{"compound": "BiB2S4", "space_group": "P4/nnc, no. 126", "system": "at 300 kelvin", "method": "ML-r2SCAN", "κ_lat without phonon-isotope scattering [W/(m K)]": 6.6}
{"compound": "PuInK2O6", "space_group": "Fm-3m, no. 225", "system": "at 300 kelvin", "method": "ML-r2SCAN", "κ_lat without phonon-isotope scattering [W/(m K)]": 5.9}
{"compound": "ordered Cd0.5Zn0.5SiN2", "space_group": "I-4, no. 82", "method": "ML-r2SCAN+rVV10", "r2SCAN-BTE orientationally averaged lattice thermal conductivity at 300 K in the isotopically pure limit [W/(m K)]": 31.7}
{"compound": "Ba3Y2ZrGeTe9", "space_group": "F222", "system": "at 300 K", "method": "ML-r2SCAN+rVV10", "κ_lat without phonon-isotope scattering [W/(m K)]": 0.55}
{"compound": "Ca2SrAs2N8", "space_group": "R-3, no. 148", "system": "at 300 kelvin", "method": "ML-r2SCAN", "κ_lat without phonon-isotope scattering [W/(m K)]": 1.98}
{"compound": "Sc2MgGeN4", "space_group": "Pmn2_1, no. 31", "system": "temperature: 300", "method": "ML-r2SCAN+rVV10", "r2SCAN-BTE orientationally averaged lattice thermal conductivity at 300 K in the isotopically pure limit [W/(m K)]": 38}
{"compound": "Pr2GeI2", "space_group": "P-3m1, no. 164", "method": "ML-r2SCAN+rVV10", "r2SCAN-BTE orientationally averaged lattice thermal conductivity at 300 K in the isotopically pure limit [W/(m K)]": 4.1}
{"compound": "YZnInSe3", "space_group": "P-42m", "system": "at 300 K", "method": "ML-r2SCAN+rVV10", "κ_lat without phonon-isotope scattering [W/(m K)]": 0.85}
{"compound": "BaP2", "space_group": "Pc, no. 7", "system": "at 300 kelvin", "method": "ML-r2SCAN+rVV10", "κ_lat without phonon-isotope scattering [W/(m K)]": 0.79}
{"compound": "In2AuAgS4", "space_group": "Fmm2, no. 42", "system": "at 300 kelvin", "method": "ML-r2SCAN", "κ_lat without phonon-isotope scattering [W/(m K)]": 1.05}
{"compound": "SrCo2As2O8", "space_group": "P-3, no. 147", "system": "at 300 kelvin", "method": "ML-r2SCAN+U", "κ_lat without phonon-isotope scattering [W/(m K)]": 1.83}
{"compound": "SnAgLa3O7", "space_group": "Pm, no. 6", "system": "at 300 kelvin", "method": "ML-r2SCAN+rVV10", "κ_lat without phonon-isotope scattering [W/(m K)]": 2.34}
{"compound": "NpRh2Li3Se6", "space_group": "C2/m, no. 12", "system": "at 300 kelvin", "method": "ML-r2SCAN", "κ_lat without phonon-isotope scattering [W/(m K)]": 2.21}
{"compound": "ordered LaAgTe1.5Se0.5", "space_group": "Cm, no. 8", "system": "at 300 kelvin", "method": "ML-r2SCAN+rVV10", "κ_lat without phonon-isotope scattering [W/(m K)]": 0.90}
{"compound": "C26H20N2O8", "space_group": "P-1, no. 2", "system": "at 300 kelvin", "method": "ML-r2SCAN", "κ_lat without phonon-isotope scattering [W/(m K)]": 1.76}
{"compound": "ZnRb4Te5", "space_group": "Ibam, no. 72", "system": "temperature: 300", "method": "ML-r2SCAN+rVV10", "r2SCAN-BTE orientationally averaged lattice thermal conductivity at 300 K in the isotopically pure limit [W/(m K)]": 0.42}